ML-r2SCAN+rVV10 gives B18H37C14N7 (P21) a formation energy per atom of -0.2 eV per atom.